Surrogate-model predictions

{"compound": "C-type Y2O3", "system": "Zn occupying one Y site in the first coordination shell of substitutional Si on the Y site", "method": "ML-predicted HSE06", "remark": "shallow levels aren't counted", "ε(+1/0) − E_V [eV]": 1.2}
{"compound": "HfZrO4", "space_group": "Pc", "system": "Al-on-Hf substitution and substitutional Zn on the Hf site side by side, an ordered alloy", "method": "ML-predicted HSE06", "remark": "shallow levels aren't counted", "ε(+1/0) referenced to the valence band edge [eV]": 0.59}
{"compound": "h-BN", "space_group": "P63/mmc", "system": "Sb on B's site next to Si on B's site", "method": "estimated HSE06", "remark": "shallow levels aren't counted", "transition level for +2/+1 relative to the VBM [eV]": 1.44}
{"compound": "zircon-type HfSiO4", "system": "N_i-Na_i complex", "method": "ML-HSE06", "remark": "shallow levels aren't counted", "+2/+1 level, VBM-referenced [eV]": 2.14}
{"compound": "wurtzite BeO", "system": "In atom occupying a Be site next to Nb replacing a Be atom", "method": "ML-predicted HSE06", "remark": "shallow levels aren't counted", "ε(+4/+3) referenced to the valence band edge [eV]": 1.74}
{"compound": "Si2N2O", "space_group": "Cmc21", "system": "complex of F on the N sublattice and an extra Na atom between lattice sites at nearest-neighbour separation", "method": "surrogate HSE06", "remark": "shallow levels aren't counted", "+1/-1 level, VBM-referenced [eV]": 4.03}
{"compound": "wurtzite AlN", "system": "interstitial K atom next to O on the N sublattice", "method": "ML-predicted HSE06", "remark": "shallow levels aren't counted", "+2/0 level, VBM-referenced [eV]": 4.15}
{"compound": "quartz-type GeO2", "system": "K on Ge's site next to Mg on Ge's site", "method": "ML-HSE06", "remark": "shallow levels aren't counted", "transition level above valence band (-2/-3) [eV]": 3.51}
{"compound": "diamond cubic Si", "space_group": "Fd-3m", "system": "Au in place of one Si atom next to Pd replacing a Si atom", "method": "ML-estimated HSE06", "remark": "shallow levels aren't counted", "transition level above valence band (0/-1) [eV]": 0.6}
{"compound": "C", "space_group": "Fd-3m", "system": "B_C-Si_C pair", "method": "ML-predicted HSE06", "remark": "shallow levels aren't counted", "energy of the 0/-1 transition above the valence band top [eV]": 1.66}
{"compound": "monoclinic ZrO2", "space_group": "P21/c", "system": "W in place of one Zr atom beside Ta at a Zr site", "method": "estimated HSE06", "remark": "shallow levels aren't counted", "(-1/-2) level measured from the valence band maximum [eV]": 5.21}
{"compound": "monoclinic HfO2", "space_group": "P21/c", "system": "1NN complex of Ba on the Hf sublattice with Fe on the Hf sublattice", "method": "estimated HSE06", "remark": "shallow levels aren't counted", "(-3/-4) level measured from the valence band maximum [eV]": 3.97}